1. SiO2/HfO2 (amorphous, oxide dipole layer with In/Y = 75/25): ML-DFT (r2SCAN) (remark: a learned potential made the glass; this method failed a lab check; the HfO2 is largely crystalline) threshold shift -0.210 V
2. tetragonal GeO2(101)/orthorhombic Sr3As4(010) heterojunction: ML-r2SCAN+rVV10 with HSE06 band edges valence offset (film less substrate) -2.92 eV
3. ML α-In2Se3 (tetrahedral In down)/ZrTe2 interface: ML-r2SCAN+rVV10 with HSE06 band edges (remark: this method failed a lab check) electron barrier 1.02 eV
4. Sc4GeS3 [P4/mmm]: ML-DFT (r2SCAN) plasma energy in r2SCAN 4.42 eV
5. Sn15RuSe32 [R-3m]: ML-hybrid DFT (HSE06) estimated band gap 0.53 eV
6. amorphous Si66Y23Ta11 oxide: ML-DFT (r2SCAN) (remark: a learned potential made the glass) formation energy -3.10 eV/atom
7. non-crystalline HfO2–Al2O3–La2O3 (65.8 mol% HfO2, 22.1 mol% Al2O3, 12.1 mol% La2O3): ML-r2SCAN+rVV10 (remark: a learned potential made the glass) density 7.12 g/cm³
8. Li2Se2O7 [P-1]: ML-DFT (r2SCAN) electronic permittivity by r2SCAN 2.68